ML estimates

We ran ML-DD-RSH-CAM on a missing gallium atom in AsGaGe2S6 (space group P21/m) (remark: further charges may be stable) and found that its (0/-) thermodynamic transition level above the valence band edge is 0.67 eV.
We ran ML-r2SCAN with HSE06's shift on amorphous Si86Ca14 oxide (remark: a learned potential made the glass; this method failed a lab check) and found that its estimated optical band gap (Tauc) is 7.01 eV.
When Pd3Cd2Ni (space group Cmmm) is calculated with ML-r²SCAN, the elastic shear modulus is 45.5 GPa.
We ran ML-r2SCAN and r2SCAN+rVV10 on platinum disulfide (space group R-3m) and found that its optical dielectric constant is 11.1.
When P4/mmm FePt(101) on R-3m RbErS2(10-11) is calculated with ML-r2SCAN+rVV10 (remark: this method failed a lab check), the work of separation W_sep is 0.91 J m-2.
When CaNa2GeO4 (space group I-4) is calculated with ML-HSE06, the optical dielectric constant is 2.56.
We ran ML-HSE06 on CuInY12P4Se3S3 (space group C2/m) and found that its estimated band gap is 0.00 eV.
When a neutral missing copper atom in CuSrGe3 (space group I4mm) (μ_Cu at the Cu-rich limit) is calculated with ML-r²SCAN, the formation energy E_f is 0.55 eV.
We ran ML-HSE06 on Zn2OF5 (space group Pc) and found that its estimated band gap is 2.17 eV.
When the PtGa2/CdSe (000-1) interface is calculated with ML-r²SCAN, the energy per unit interface area is 0.63 J m-2.
We ran ML-r²SCAN on RuFe5 (space group P4/mmm) and found that its bulk modulus B0 is 194 GPa.
We ran ML-r²SCAN on Ba3Ge2O6 (101) (space group I4/mmm) and found that its workfunction is 2.78 eV.